{"formula": "amorphous Al40Si33Co27 oxynitride with 45% N", "xc": "ML-r2SCAN+rVV10", "remark": "a learned potential made the glass", "Young's modulus [GPa]": 160}
{"formula": "amorphous 48.5SiO2–33.1GeO2–11.2Al2O3–7.1B2O3 (mol%)", "xc": "ML-r2SCAN+rVV10", "remark": "a learned potential made the glass", "Young's modulus [GPa]": 58}
{"formula": "amorphous Sn71In22Si7 oxide", "xc": "ML-r2SCAN+rVV10", "remark": "a learned potential made the glass", "Young's modulus [GPa]": 119}
{"formula": "amorphous Si76B15Mg9 oxynitride with 59% N", "xc": "ML-r2SCAN+rVV10", "remark": "a learned potential made the glass", "Young's modulus [GPa]": 162}
{"formula": "amorphous 72.3ZrO2–13Ga2O3–14.7WO3 (mol%)", "xc": "ML-r2SCAN+rVV10", "remark": "a learned potential made the glass", "Young's modulus [GPa]": 112}
{"formula": "amorphous 88.2SnO2–9.2TeO2–2.6Ta2O5 (mol%)", "xc": "ML-r2SCAN+rVV10", "remark": "a learned potential made the glass", "Young's modulus [GPa]": 117}
{"formula": "amorphous Ta56Ga17Ti18Sc9 oxide", "xc": "ML-r2SCAN+rVV10", "remark": "a learned potential made the glass", "Young's modulus [GPa]": 98}
{"formula": "amorphous 62.6SiO2–34.9CaO–2.6La2O3 (mol%)", "xc": "ML-r2SCAN+rVV10", "remark": "a learned potential made the glass", "Young's modulus [GPa]": 70}